These calculated values have been blurred a little, so none is exact

At the approximate HSE06 level, Ni hopping via vacancies in ZnS (F-43m) (zinc-blende, on Zn's site, paired with a vacancy of Zn, charge -2, unpaired electrons: 2) shows a rate-limiting migration barrier (in all three dimensions) of 1.22 eV.
According to approximate r2SCAN, migration of interstitial As in C (Fd-3m) (diamond-cubic, charge +1, unpaired electrons: 2) (remark: If the spin changes on the way, to 0 unpaired electrons, the barrier in r2SCAN could be as low as 7.98 eV; If the spin changes on the way, to 0 unpaired electrons, the barrier in HSE06 could be as low as 7.86 eV) has a diffusion barrier (in all three dimensions) of 8.72 eV.
According to approximate r2SCAN, Ni interstitial in the +2 charge state in β-Ga2O3 (unpaired electrons: 2) has a migration barrier (along [0 1 0]) of 0.07 eV.
At the approximate r2SCAN level, Ru migration by the vacancy mechanism in Au (Fm-3m) (fcc, on Au's site, paired with a vacancy of Au) shows a rate-limiting migration barrier (in all three dimensions) of 0.67 eV.
At the approximate r2SCAN level, interstitial Al diffusion in InGaAs2 (P-4m2) (ordered zinc-blende, charge +3) shows a migration barrier (within the (0 0 1) plane) of 1.16 eV.
According to approximate HSE06, diffusing La interstitials in charge state +3 in SiC (4H) has a migration barrier (within the (0 0 1) plane) of 2.84 eV.
According to approximate r2SCAN, interstitial Sn carrying total charge +2 in zinc-blende GaAs has a long-range migration barrier (in all three dimensions) of 1.41 eV.
At the approximate HSE06 level, interstitially diffusing Zn, q = 0 in BeO (P63mc) (wurtzite) shows a kinetic barrier to long-range diffusion (within the (0 0 1) plane) of 1.33 eV.
At the approximate HSE06 level, diffusing La interstitials with charge +3 in rutile SnO2 (remark: The lowest form's or the saddle's largest moves, in the smaller cell and then in HSE06, add up to over 0.8 Å, so HSE06's value is less sure) shows a hopping barrier for long-range diffusion (in all three dimensions) of 2.28 eV.
According to approximate HSE06, migration of interstitial In in HfSiO4 (I41/amd) (zircon-type, charge +1) has a migration barrier (along [0 0 1]) of 0.66 eV.
At the approximate r2SCAN level, Ar atom at an interstitial site in the 0 charge state in YOF (rhombohedral) shows an energy barrier for diffusion (excluding formation) (within the (0 0 1) plane) of 0.97 eV.
According to approximate r2SCAN, Pd migration by the interstitial mechanism in TiO2 (P42/mnm) (rutile, charge +2) has a migration barrier (along [0 0 1]) of 0.65 eV.
According to approximate r2SCAN, Fe migration by the interstitial mechanism in WS2 (P63/mmc) (bulk 2H, charge 0, unpaired electrons: 2) has a kinetic barrier to long-range diffusion (within the (0 0 1) plane) of 0.93 eV.
At the approximate r2SCAN level, mobile interstitial Cl carrying total charge +1 in Al2O3 (C2/m) (θ-phase) shows a migration barrier (along [0 1 0]) of 0.13 eV.
According to approximate r2SCAN, interstitial Br diffusion in HfO2 (P21/c) (monoclinic, charge +1) has a migration energy (within the (1 0 0) plane) of 1.95 eV.
According to approximate r2SCAN, interstitial Si atoms in charge state +4 in rutile GeO2 has an activation energy for migration (along [0 0 1]) of 0.75 eV.
According to approximate r2SCAN, migration of interstitial titanium in Y3Al5O12 (Ia-3d) (garnet, charge +2, unpaired electrons: 2) has a migration barrier (in all three dimensions) of 0.51 eV.
According to approximate r2SCAN, the 0 state of interstitial Zn atoms in ZrO2 (P21/c) (monoclinic) has a long-range migration barrier (at least along [0 1 0]) of 2.94 eV.
According to approximate r2SCAN, interstitial sulfur diffusion in Y2O3 (Ia-3) (bixbyite, charge -2) (remark: In r2SCAN a form with the displaced host atom further from the guest, or the host further rearranged, lies up to 1.1 eV below the lowest compact form) has a migration barrier (in all three dimensions) of 1.61 eV.
At the approximate r2SCAN level, Au in interstitial configuration, q = +1 in MoS2 (P63/mmc) (bulk 2H) (remark: r2SCAN's barrier changed by -0.11 eV from the smaller supercell to the larger, so it may not be converged in the cell's size) shows a kinetic barrier to long-range diffusion (within the (0 0 1) plane) of 0.66 eV.
At the approximate DFT-r2SCAN level, interstitial vanadium diffusion in zincblende BN (F-43m) (charge state +2, unpaired electrons: 3) (remark: If the spin changes on the way, to 1 unpaired electrons, the barrier in r2SCAN could be as low as 1.42 eV; If the spin changes on the way, to 1 unpaired electrons, the barrier in HSE06 could be as low as 1.44 eV) shows a migration barrier (in all three dimensions) of 2.13 eV.
At the approximate r2SCAN level, the +1 state of P interstitial in WSe2 (bulk 2H) (remark: r2SCAN's barrier changed by +0.12 eV from the smaller supercell to the larger, so it may not be converged in the cell's size; At the lowest form or the saddle a carrier is only weakly bound, and spreads over much of the supercell) shows a hopping barrier for long-range diffusion (within the (0 0 1) plane) of 1.92 eV.
According to approximate HSE06, the 0 state of diffusing Ar interstitials in LiTaO3 (rhombohedral) has an activation energy for migration (in all three dimensions) of 2.78 eV.
At the approximate r2SCAN level, interstitial Si diffusion in La2O3 (P-3m1) (hexagonal, charge +4) (remark: The lowest form's or the saddle's largest moves, in the smaller cell and then in HSE06, add up to over 0.8 Å, so HSE06's value is less sure) shows a migration barrier (within the (0 0 1) plane) of 2 eV.